Predictions of a model fitted to DFT for real and hypothetical materials (not simulated directly):

Interstitial P in KCa3Zn4In2P7 in P2/m was studied in ML-DFT-HSE06 (remark: further charges may be stable), where its acceptor level (0/-) above Ev equals 0.58 eV.

Within ML-DFT-HSE06, Tl substituting for Ga (TlGa) in GaN in No. 186 (remark: further charges may be stable) is found to have an acceptor level (0/-) above Ev of 3.21 eV.

A Ta vacancy defect (VTa) in TaMgO₂ in No. 194 was studied in ML-DFT-HSE06 (remark: further charges may be stable), where its acceptor level (0/-) above Ev equals 0.76 eV.

Within ML-DFT-HSE06, C substituting for N (CN) in HfBaN₂ in No. 129 (remark: further charges may be stable) is found to have an acceptor level (0/-) above Ev of 0.81 eV.